Machine-learning estimates, not calculations

Task: estimate the surrogate HSE06 result for C on O's site next to Ge on Hf's site in Hf0.5Zr0.5O2 in hafnia's polar orthorhombic form, with Hf and Zr in alternate (001) planes (remark: shallow levels aren't counted).
Answer: transition level for -2/-3 relative to the VBM 5.41 eV

Q: What does surrogate r2SCAN give for vacancy-assisted Na on N sites (with V_N) in TiN (rock-salt)?
A: The migration barrier is 3.7 eV.

Q: What does surrogate HSE06 give for a complex of bromine in place of one fluorine atom and gallium on the calcium site in fluorite CaF2?
A: The charge-conserving binding energy for Br_F(-1) + Ga_Ca(-2) → Br_F–Ga_Ca(-3) is 1.32 eV.

Q: What does estimated HSE06 give for Ni at an interstitial site next to interstitial Be in diamond-cubic Ge (space group Fd-3m)?
A: The neutral complex dissociation energy is 0.43 eV.

Task: estimate the surrogate HSE06 result for Ca on Ge's site next to Cd on Ge's site in quartz-type GeO2 (remark: shallow levels aren't counted).
Answer: CBM-referenced depth of ε(+1/0) 4.63 eV

Task: estimate the estimated HSE06 result for a nearest-neighbor pair of Sc replacing a Si atom and a Ga_C substitution in 4H-SiC (remark: shallow levels aren't counted).
Answer: (-1/-2) level measured from the valence band maximum 2.27 eV

Q: What does ML-estimated HSE06 give for the Sr_Si-Ti_Si pair in sinoite (Si2N2O) (remark: shallow levels aren't counted)?
A: The (-1/-2) level measured from the valence band maximum is 2.62 eV.

Q: What does surrogate HSE06 give for a Cl atom occupying a N site beside a Ca_Al substitution in wurtzite AlN?
A: The fixed-charge binding energy (q = +2) is 0.64 eV.